Neural-network predictions (not calculations):

With ML-r²SCAN, we obtain for a monoclinic Li₂Al₄Te₇(111) slab (C2) an ionization potential (IP) of 5.6 eV.